MgBiO3 (space group #14), (111) surface plane by ML-r2SCAN+rVV10 => surface energy γ 1.03 J m⁻²
Pnma CaSnO3(010) covered by P4/mbm RbAlF4(001) by ML-r2SCAN+rVV10 with HSE06 band edges => VBM of RbAlF4 relative to CaSnO3 -2.21 eV
BaCaAg2Sb2 (space group #11) by ML-r2SCAN+rVV10 (remark: without LO-TO splitting) => highest phonon wavenumber at q = 0 (without LO–TO splitting) 186 1/cm
SnYS2 (space group P63/mmc), neutral Y vacancy, Y-rich by ML-r2SCAN => formation energy E_f 6.63 eV
amorphous tungsten-boron-selenium (10 at.% W, 25 at.% B and 65 at.% Se) by ML-r2SCAN (remark: a learned potential made the glass) => static k value 8.4
CuPt2InO6 (space group #65) by ML-r2SCAN+U => E_f -0.97 eV per atom
amorphous gallium-silicon-tellurium-selenium (7 at.% Ga, 7 at.% Si, 48 at.% Te and 38 at.% Se) by an ML model of a learned potential => density 4.84 g cm⁻³
GaSe monolayer supported on PtTe by ML-r2SCAN+rVV10 => work of adhesion W_adh for rigid separation 0.28 J m⁻²
La2MgRh2 (space group #127) by ML-r2SCAN => G-modulus 21.2 GPa
Dy2Ge6O2Se7 (space group #164), (01-11) surface plane by ML-r2SCAN (remark: 4f levels left out) => ionization potential 4.73 eV
bilayer of LaSI by ML-r2SCAN+rVV10 (remark: this method failed a lab check) => work of adhesion 0.215 J m⁻²
ScY4N4 (space group #12) by ML-r2SCAN => E_f -1.77 eV per atom
MgTaZnGaN4 (space group #2) by ML-HSE06 => optical permittivity ε_opt 5.14
film of Fm-3m Co2MnGe(100) on I-42d AgInSe2(110) by ML-r2SCAN+rVV10 with HSE06 band edges (remark: this method failed a lab check) => n-type barrier height -0.27 eV
Ca2MnF6 (space group #164) by ML-r2SCAN+U+rVV10 => E_f -3.77 eV per atom
HoIrAl3 (space group I4mm), (101) surface by ML-r2SCAN => surface energy γ 1.58 J m⁻²
omega-Ti, dilute-limit O incorporation by ML-r2SCAN => solution enthalpy referenced to the pure solute element -3.99 eV
Al0.75Ga0.25As0.9375Sb0.0625/InP, coherently strained to (001)-oriented InP by ML-HSE06 with spin–orbit coupling (remark: this method failed a lab check) => VBM of Al0.75Ga0.25As0.9375Sb0.0625 relative to InP 0.29 eV
TiP3RhRu12 (space group #11) by ML-r2SCAN => incompressibility 293 GPa
Fm-3m CaF2(110)/Pm-3m CsHgF3(100) stack by ML-r2SCAN+rVV10 (remark: this method failed a lab check) => interfacial work of separation 0.91 J m⁻²
amorphous Al0.7Ge0.3O1.65 on GaN by ML-r2SCAN with hybrid band edges (remark: a learned potential made the glass; this method failed a lab check) => CBM of Al0.7Ge0.3O1.65 relative to GaN 2.01 eV
ordered K1.5Na3.5P2 (space group #189) by ML-r2SCAN => G-modulus 15.4 GPa
C7H11NO3S (space group Cc) by ML-r2SCAN (remark: without LO-TO splitting) => highest phonon wavenumber at q = 0 (without LO–TO splitting) 3201 1/cm
Pd2GaSn3 (space group R3m), (10-17) surface by ML-r2SCAN => surface energy γ 0.69 J m⁻²